1. Mg₆Ga₅Sn (space group Immm, no. 71): ML-r2SCAN meta-GGA plasma frequency 8.82 eV
2. La₂ThScNi₂ (space group Pmm2, no. 25): ML-r2SCAN meta-GGA plasma frequency 2.99 eV
3. Sc₇B₁₀S₂ (space group P6̄m2, no. 187): ML-r2SCAN, from the Fermi surface mean plasma frequency 3.17 eV
4. V₄MoMn (space group P4/mmm, no. 123): ML-r2SCAN+rVV10 plasma frequency 4.98 eV
5. MgZrAu₄ (space group C2/m, no. 12): ML-r2SCAN meta-GGA plasma frequency 4.50 eV
6. BaHfN2 (space group R-3m): ML-r2SCAN meta-GGA plasma frequency 1.86 eV
7. MgAg₃Al₃ (space group R3̄, no. 148): ML-r2SCAN meta-GGA plasma frequency 5.03 eV
8. Ca2SrAu2 (space group P4/mbm): ML-r2SCAN meta-GGA plasma frequency 3.36 eV